Estimates for ideal, clean interfaces

| Compound | Theory | Remark | Interfacial work of separation [J m⁻²] |
|---|---|---|---|
| Cu3Au(111) on Pd2Si(11−21) (Fe2P structure) | ML-r²SCAN+rVV10 | this method has passed no lab check, and failed one on pairs that react | 2.81 |
| Cmcm NiB(111) on I41/amd CaCrO4(110) | ML-r²SCAN+rVV10 | this method failed a lab check: work of separation | 0.9 |
| I4/mcm Co2B (211)/P6_3/mcm Mn5Ge3 (10-10) | ML-r²SCAN+rVV10 | - | 3.35 |
| I-4 Ni3P(110) on Fd-3m MgCu2(111) | ML-r²SCAN+rVV10 | - | 2.88 |
| I4/mmm Sr2TiO4 (001)/R-3 CaPtF6 (01-12) | ML-r²SCAN+rVV10 | - | 0.69 |
| Fm-3m Co2MnSn (100)/I4/mmm Ca4As2O (101) | ML-r²SCAN+rVV10 | this method failed a lab check: work of separation | 1.99 |
| P6222 TaGe2(10-11) on R-3m MgCN2(01-12) | ML-r²SCAN+rVV10 | this method failed a lab check: work of separation | 0.6 |
| TiN (001)/SrF2 (111) (fluorite structure) | ML-r²SCAN+rVV10 | this method failed a lab check: a work of adhesion's change between two substrates | 0.53 |
| Fm-3m Cu (110)/Fm-3m ZrB12 (100) | ML-r²SCAN+rVV10 | - | 3.35 |
| Fm-3m GdSb (100)/P4/nmm HfSiS (001) | ML-r²SCAN+rVV10 | - | 1.19 |
| R-3m PdCoO2(0001) on Pm-3m YPt3(100) | ML-r²SCAN+rVV10 | - | 4.14 |
| Fm-3m ZrB12 (100)/Pn-3m Ag2O (100) | ML-r²SCAN+rVV10 | this method failed a lab check: work of separation | 2.87 |
| C2/m TaAs2 (20-1)/Pnma Cr3C (001) | ML-r²SCAN+rVV10 | - | 4.08 |
| Im-3m Mo (111)/Pm-3m VRh3 (100) | ML-r²SCAN+rVV10 | - | 4.97 |
| I4/mcm Zr2Ni(211) on I4/mmm VNi3(101) | ML-r²SCAN+rVV10 | - | 4.89 |
| Pm-3n V3Ge(100) on Pnma GeSe(100) | ML-r²SCAN+rVV10 | this method failed a lab check: work of separation | 2.08 |
| C2/m Nb6C5 (110)/Pm-3m HoHg (100) | ML-r²SCAN+rVV10 | - | 3.49 |
| I4/mmm TiGa3 (001)/P-3m1 MgO2H2 (0001) | ML-r²SCAN+rVV10 | this method failed a lab check: work of separation | 0.44 |
| Pm-3n V3Sb (110)/R3c BiFeO3 (11-20) | ML-r²SCAN+rVV10 | this method failed a lab check: work of separation | 4.51 |
| Pm-3n Mo3Ge (100)/Fm-3m TiN (100) | ML-r²SCAN+rVV10 | - | 2.33 |
| I-43d Cu15Si4(100) on Pnnm OsSb2(101) | ML-r²SCAN+rVV10 | this method failed a lab check: work of separation | 2.3 |
| Pnma Na2S5 (110)/F-43m ZnSe (110) | ML-r²SCAN+rVV10 | - | 0.35 |
| Ca(001) on TiO2-ended BaTiO3(001) (cubic perovskite structure) | ML-r²SCAN+rVV10 | this method failed a lab check: a work of adhesion's change between two substrates | 2.63 |
| P6_3/mmc V2AlC (0001)/P4/nmm PrOCl (001) | ML-r²SCAN+rVV10 | this method failed a lab check: work of separation | 0.95 |